At the ML-HSE06 level, AgCaLu31O46 in P1 shows a predicted band gap of 1.67 eV.
According to ML-r²SCAN+rVV10 with HSE06 band edges, a tin antisite on the fluorine site (Sn_F) in Sn3BrO4F3 in R3 (at the defect's most favorable μ limit) (remark: further charges may be stable) has an E_form (E_F at midgap) of 0.99 eV.
According to ML-r²SCAN+rVV10, Ta23Hf12Te57Ag8 glass (remark: a learned potential made the glass) has a formation energy per atom of -0.32 eV per atom.
At the ML-r²SCAN+rVV10 with HSE06 band edges level, Na(110) on ZnF2(100) shows a Schottky barrier Φ_n of 0.28 eV.
At the ML-r²SCAN level, AgCNO in R-3 shows a formation energy from the elements of -0.09 eV per atom.
According to ML-r²SCAN+rVV10 with HSE06 band edges, Fm-3m Th(100) on Pnma GeSe(100) (remark: this method failed a lab check) has a Schottky barrier Φ_n of 0.32 eV.
At the ML-r²SCAN with hybrid band edges level, B0.5La0.5O0.91N0.39 on top of ML WS2 (remark: a learned potential made the glass; this method failed a lab check) shows a conduction band step from WS2 to B0.5La0.5O0.91N0.39 of 2.85 eV.
At the ML-r²SCAN level, O and Mg on each other's sites in Y3Mg13O2 in I4/m (charge: 0) shows a ΔE for site exchange of a nearby atom pair of 2.47 eV.
At the ML-r²SCAN level, SrErW4 in P6/mmm shows a modulus of rigidity of 49 GPa.
According to ML-r²SCAN, TbHfB in P4/nmm (remark: 4f levels left out) has a predicted band gap of 0.00 eV.
According to ML-r²SCAN+rVV10, a (10-1)-oriented surface of Be2GeSiAs4 in P21 has a surface formation energy of 1.08 J/m2.
According to ML-r²SCAN+rVV10, the IrO2(101) [P42/mnm]/Cu2ZnSnSe4(001) [I-4] interface (remark: this method failed a lab check) has an interface separation energy of 1.29 J/m2.